Formula  Symmetry  Functional  Remark  κ_L,min [W m⁻¹ K⁻¹]
CNbSbZr  #164  ML-DFT (r2SCAN)  probably metallic, and in good metals electrons carry most of the heat  1.1
AlFe3Ni2O8  #74  ML-DFT (r2SCAN)  -  1.9